Formula & Space group & Case & Method & Remark & Result \\
\hline
P4/mmm TiAl(110) on R-3m Ba3Nb2O8(01-12) & - & - & ML-r2SCAN+rVV10 with HSE06 band edges & this method failed a lab check & Schottky barrier to the conduction band 1.6 eV \\
Pd5AgSe & P4/mmm, No. 123 & neutral palladium-site vacancy (V_Pd), μ_Pd at the Pd-rich limit & ML-r2SCAN meta-GGA & - & ΔEf 0.6 eV \\